# Output of a DFT surrogate for real and hypothetical materials (not simulated directly)

| formula | symmetry | functional | surface energy σ [J/m2] |
|---|---|---|---|
| (001) tetragonal HgGe₂Bi₂ surface | #141 | ML-r2SCAN+rVV10 | 0.45 |